These calculated values have been blurred a little, so none is exact.

This section concerns the indium phosphide/InxGa1−xAs (x = 0.25) heterojunction on InP(110), whose electron barrier from the first layer into the second in approximate HSE06 with spin–orbit coupling is about -0.9 eV.
With approximate r2SCAN+rVV10 with HSE06 band edges, the conduction offset (film less substrate) for Pnma calcium zirconate (010) deposited on F-43m gallium phosphide (110) is about 0.36 eV.
Q: What is the approximate r2SCAN+rVV10 with HSE06 band edges electron barrier from the lower sheet into the upper for monolayer antimonene stacked on monolayer zirconium nitride bromide? A: 1.1 eV.
Evaluating the vacancy formation energy for Mn migration by the vacancy mechanism in Ti (P63/mmc, hcp, on Ti's site, paired with a vacancy of Ti) with approximate r²SCAN gives about 2.12 eV.
The approximate HSE data give the transition level above valence band (-3/-4) for aluminum-site germanium neighboring aluminum-site titanium in alpha-Al2O3 (remark: some electrons of Ge_Al–Ti_Al(-3) may be the host's own) as about 8.0 eV.
Within the approximate HSE approximation, the transition level above valence band (-1/-2) for gallium-site silicon neighboring a gallium-site vacancy in zinc-blende GaAs takes the value about 0.3 eV.
The predicted top of the highest hop in which the guest moves for the carbon–vacancy pair moving on the oxygen sublattice in α-quartz GeO2 (No. 152, 2- charge state), using approximate r²SCAN, is 2.75 eV.
Approximate r2SCAN+rVV10 with HSE06 band edges | monolayer PtSTe stacked on monolayer zirconium disulfide (remark: unreliable, as it has next to no gap; this method failed a lab check: barrier for holes) | hole barrier from the lower sheet into the upper | about -1.44 eV
Evaluating the solute-vacancy binding energy (positive if they attract) for the chromium–vacancy pair moving on the molybdenum sublattice in bcc Mo (No. 229) with approximate r²SCAN gives about 0.06 eV.
